Predictions of a model fitted to DFT:

ML-r2SCAN with HSE06 band edges run on SrNb2Si4O14 in Pc, no. 7, vacant oxygen site, growth conditions giving the lowest defect formation energy (remark: further charges may be stable) finished: formation energy for E_F in the middle of the band gap = -0.36 eV
ML-r2SCAN+rVV10 with HSE06 band edges run on Sr5As2S2 in P-4m2, Sn on As's site, in the growth that favours it most (remark: further charges may be stable) finished: formation energy for E_F in the middle of the band gap = 0.93 eV